Neural-network predictions (not simulated directly)

With ML-r2SCAN with HSE06 band edges, we obtain for Be on B's site in BN [F-43m] (in the growth that favours it most) (remark: further charges may be stable) a ΔHf (EF = E_VBM + Eg/2) of 0.19 eV.

Calculations on interstitial In in ZnIn2S4 [P-42m] (in the growth that favours it most) with ML-r2SCAN with HSE06 band edges (remark: further charges may be stable) yield a ΔHf (EF = E_VBM + Eg/2) of 0.69 eV.